Rough figures, taken from calculations and perturbed at random.

The approximate HSE06 data give the segregation energy E_seg from the Si0.75Ge0.25 interior for the Si0.75Ge0.25/Si(110) heterojunction with N on an interfacial Ge or Si site (impurity sheet density 1.19×10¹⁴ cm⁻²) (remark: another sort of site lies lower; the alloy is an ordered stand-in) as about 0.02 eV.
Modelling antimony sitting on arsenic or phosphorus sites where the In0.5Ga0.5As layer meets the underlying InP(001) (impurity sheet density 1.43×10¹⁴ cm⁻²) with approximate HSE06, one finds that the segregation energy E_seg from the InP interior is 0.0 eV.
What does approximate r2SCAN give for the segregation energy relative to bulk silicon of the Si/Si0.75Ge0.25(001) heterostructure with Be replacing an interfacial Ge or Si atom (impurity sheet density 1.66×10¹⁴ cm⁻²) (remark: the alloy is an ordered stand-in)? -0.32 eV.
The segregation energy E_seg from the In0.5Al0.5P interior for S_P at the In0.5Al0.5P/In0.5Ga0.5P(001) interface (impurity sheet density 1.55×10¹⁴ cm⁻²), according to approximate r2SCAN, is about 0.0 eV.
Entry for Al in place of Ga or In at the interface of In0.25Ga0.75N on GaN(0001) (2.85×10¹⁴ per cm²): approximate HSE06 segregation energy E_seg from the GaN interior = about -0.04 eV.
For Cd_Ga at the InAs/GaSb(001) interface (impurity sheet density 1.33×10¹⁴ cm⁻²), the approximate HSE06 segregation energy E_seg from the GaSb interior is 0.0 eV.
Result for silicon sitting on aluminum or gallium sites where the Al0.25Ga0.75N layer meets the underlying GaN(0001) (impurity sheet density 2.85×10¹⁴ cm⁻²), approximate r2SCAN level, segregation energy E_seg from the Al0.25Ga0.75N interior: 0.04 eV.
Approximate r2SCAN puts the segregation energy relative to bulk silicon for Al_Si at the GaP/Si(001) heterointerface (impurity sheet density 0.84×10¹⁴ cm⁻²) at about -1.03 eV.
